## K₂Re₃Se₆ [C2/c]
ML-r2SCAN+rVV10 shifted to the HSE06 gap results
long-wavelength refractive index: 2.95

## CsK₂O₈V₂Yb [P3̄m1]
ML-r2SCAN shifted to the HSE06 gap results
long-wavelength refractive index: 1.73